Estimates from a network trained on simulations for materials that may not exist (not calculations):

We ran ML-r²SCAN with HSE06 band edges on the HfNi2Ga–Si(111) interface, with O segregated at the interface (remark: this method failed a lab check) and found that its ΦBn is 0.45 eV. We ran ML-r²SCAN with HSE06 band edges on Pt2Ga3 on CdTe(001) (remark: this method failed a lab check) and found that its ΦBn is 0.37 eV.